Estimates, from a fitted model

# ML-estimated band gap [electron volts]; ML-estimated enthalpy of formation from the elements [eV/atom]
monoclinic Ba$_{3}$Tl$_{2}$Se$_{4}$ [C2/c] = 2.1 -1.63
MoTiZn$_2$O$_6$ = 1.9 -2.29
BaIn$_{4}$P$_{4}$S = 1.3 -0.66
Tl$_{2}$HgGeS$_{4}$ = 2.1 -0.38
ordered In$_{0.75}$Al$_{1.25}$O$_{3}$ = 4.8 -2.85
K$_{3}$CaMnN$_{3}$ = 1.0 -0.50
ZrCd$_{3}$Se$_{2}$Cl$_{6}$ = 2.9 -1.42
Ba$_{2}$CuS$_{3}$ = 1.7 -1.74
NaOs$_{12}$Cl$_{25}$ = 1.7 -0.56
KAlSe$_{2}$ = 3.5 -1.35
In$_{8}$S$_{1.84}$Se$_{13.16}$ = 1.6 -0.55
YbP$_{2}$BiO$_{8}$ = 3.5 -2.70
In1.6Bi0.4O3 = 2.9 -1.72
NaScTi$_2$O$_6$ = 3.5 -3.29
cubic Lu$_{2}$Cd$_{0.99}$Zn$_{0.01}$S$_{4}$ [Fd$\bar{3}$m] = 2.5 -1.85
CsNb$_{2}$PS$_{10}$ = 1.9 -0.83
Rb$_{3}$HfBi$_{3}$Se$_{6}$S$_{2}$ = 1.0 -0.96
Ba$_{2}$NF = 1.9 -1.99
TmNa$_3$Se$_3$ = 2.7 -1.59
Cs$_{3}$Nb$_{9}$(OsO$_{8}$)$_{4}$ = 1.6 -2.32
Y$_{2}$ClBrO$_{2}$ = 5.9 -3.42
Cs2Sn0.6Fe0.4I5.91 = 1.3 -1.05
K$_{4}$Ta$_{2}$Se$_{11}$ = 1.9 -0.91
CdTeSb$_{0.0095}$Bi$_{0.0005}$ = 1.5 -0.50
GePbS$_{2}$ = 1.3 -0.47
NaBaSbSe$_{4}$ = 1.9 -1.06
CaMg$_{0.2}$Zn$_{1.8}$Sb$_{2}$ = 0.29 -0.55
KInGeSe4 = 2.3 -0.77
Nd(InSe$_{2}$)$_{3}$ = 1.0 -1.04
Rb$_{2}$ErBiCl$_{6}$ = 2.3 -1.98
EuCo$_{4}$Cu$_{3}$S$_{12}$ = 0.21 -0.64
Na$_{2}$MnGe$_{2}$S$_{6}$ = 2.4 -0.86